Estimates for ideal, clean interfaces

At the ML-r2SCAN+rVV10 level, Mo<sub>5</sub>Ge<sub>3</sub>(110)/NbGa<sub>3</sub>(101) shows a work of separation of 3.54 J/m^2.